* CdCN2 (space group R-3m), indium at the cadmium position (InCd): ML-HSE06 (remark: further charges may be stable) (+/0) donor level above the valence band 2.76 eV
* Mg2SeS (space group P3m1), aluminum at the magnesium position (AlMg): ML-r2SCAN with HSE06 band edges (remark: further charges may be stable) (+/0) donor level above the valence band 3.65 eV
* GaPO4 (space group P3121), hydrogen interstitial defect (H_i): ML-HSE06 (remark: further charges may be stable) (+/0) donor level above the valence band 4.83 eV
* Sr3CaHfSn5O16 (space group Cc), Sr on Hf's site: ML-r2SCAN with HSE06 band edges (remark: further charges may be stable) (+/0) donor level above the valence band 0.93 eV
* V2O3(UO4)2 (space group C2/c), molybdenum at the vanadium position (Mo_V): ML-r2SCAN with HSE06 band edges (remark: further charges may be stable) (+/0) donor level above the valence band 2.87 eV
* In2Ag2Te4S3 (space group C2), tin at the indium position (SnIn): ML-DD-RSH-CAM (remark: further charges may be stable) (+/0) donor level above the valence band 0.81 eV
* RbInSe2 (space group I-42d), rubidium self-interstitial (Rb_i): ML-r2SCAN+rVV10 with HSE06 band edges (remark: further charges may be stable) (+/0) donor level above the valence band 2.16 eV
* Hf(P2S6)2 (space group I41/a), phosphorus-site vacancy (VP): ML-DD-RSH-CAM (remark: further charges may be stable) (+/0) donor level above the valence band 1.70 eV